Calculated results with some random noise added

| formula | space group | system | method | remark | result |
|---|---|---|---|---|---|
| monoclinic HfO2 | P21/c | Ti_Hf-N_i complex | approximate HSE06 | Ti_Hf–N_i can rearrange into a lower defect | E(+2/+1) − E_VBM 1.91 eV |
| diamond cubic Si | Fd-3m | Fe atom at an interstitial site beside substitutional Au on the Si sublattice | approximate HSE06 | - | binding energy (positive if they attract) (Au_Si(0) + Fe_i(+1) → Au_Si–Fe_i(+1)) 1.07 eV |
| α-Al2O3 | - | first-neighbour pair formed by Y occupying one Al site and Y substituting for Al | approximate HSE06 | - | transition level above valence band (0/-1) 7.25 eV |
| 4H-SiC | - | Cl atom occupying a C site next to an extra, interstitial N atom | approximate HSE06 | - | E(0/-1) − E_VBM 3.25 eV |
| wurtzite GaN | P63mc | B on Ga's site next to In on Ga's site | approximate HSE06 | - | binding energy (Fermi level at the conduction band's bottom) -0.16 eV |
| HfZrO4 | Pc | lanthanum in place of one hafnium atom paired with yttrium substituting for hafnium, an ordered alloy | approximate HSE06 | the host may rearrange around La_Hf–Y_Hf(+1); the host may rearrange around La_Hf(+1) | binding energy of the pair in charge state +1 0.54 eV |